Neural-network predictions for possibly hypothetical materials (not first-principles results)

## film of monoclinic MoO2(10-1) on chalcopyrite CuAlTe2(001)
ML-r²SCAN+rVV10 with HSE06 band edges results
remark: this method failed a lab check
Schottky barrier height for electrons: 1.58 eV

## film of fcc Ni(111) on tetragonal PtS(112)
ML-r²SCAN+rVV10 with HSE06 band edges results
remark: this method failed a lab check
Schottky barrier height for electrons: 0.76 eV

## film of A15 Nb3Au(100) on rhombohedral GeTe(11-20)
ML-r²SCAN+rVV10 with HSE06 band edges results
remark: this method failed a lab check
Schottky barrier height for electrons: 0.58 eV

## film of cubic ZrMo2(100) on rhombohedral MoS2(0001)
ML-r²SCAN+rVV10 with HSE06 band edges results
remark: this method failed a lab check
Schottky barrier height for electrons: 0.61 eV

## film of bct In(001) on rosiaite-type PbSb2O6(10-11)
ML-r²SCAN+rVV10 with HSE06 band edges results
remark: this method failed a lab check
Schottky barrier height for electrons: 0.74 eV

## film of cubic Fe(110) on cubic SiC2N4(100)
ML-r²SCAN+rVV10 with HSE06 band edges results
remark: this method failed a lab check
Schottky barrier height for electrons: 3.06 eV

## film of cubic LaTe(100) on cubic SiGe(110)
ML-r²SCAN+rVV10 with HSE06 band edges results
remark: this method failed a lab check
Schottky barrier height for electrons: 0.93 eV

## film of face-centered cubic Au(111) on α-B6O(0001)
ML-r²SCAN+rVV10 with HSE06 band edges results
remark: this method failed a lab check
Schottky barrier height for electrons: 0.60 eV

## film of hexagonal V2AlC(0001) on trigonal Cs2PtC2(10-10)
ML-r²SCAN+rVV10 with HSE06 band edges results
remark: this method failed a lab check
Schottky barrier height for electrons: 1.57 eV

## film of tetragonal MnIr(112) on trigonal GeO2(10-10), coincidence cell 4
ML-r²SCAN+rVV10 with HSE06 band edges results
remark: this method failed a lab check
Schottky barrier height for electrons: 1.82 eV

## film of cubic Yb(100) on half-Heusler ThNiSn(100)
ML-r²SCAN+rVV10 with HSE06 band edges results
remark: this method failed a lab check
Schottky barrier height for electrons: -0.03 eV

## film of cubic Laves phase YRh2(100) on rhombohedral TlSbTe2(10-14), coincidence cell 3
ML-r²SCAN+rVV10 with HSE06 band edges results
remark: this method failed a lab check
Schottky barrier height for electrons: 0.09 eV

## film of hexagonal Ho(10-11) on LaAuNb(110) (F-43m)
ML-r²SCAN+rVV10 with HSE06 band edges results
remark: this method failed a lab check; 4f levels left out
Schottky barrier height for electrons: 0.33 eV

## film of rutile-type IrO2(110) on rhombohedral NaInS2(10-14)
ML-r²SCAN+rVV10 with HSE06 band edges results
remark: this method failed a lab check
Schottky barrier height for electrons: 1.19 eV

## film of TiSi2(010) (Cmcm) on cubic SiGe(110)
ML-r²SCAN+rVV10 with HSE06 band edges results
remark: this method failed a lab check
Schottky barrier height for electrons: 0.84 eV

## film of rhombohedral Ti2O3(01-12) on hexagonal WSe2(0001)
ML-r²SCAN+rVV10 with HSE06 band edges results
remark: this method failed a lab check
Schottky barrier height for electrons: 0.16 eV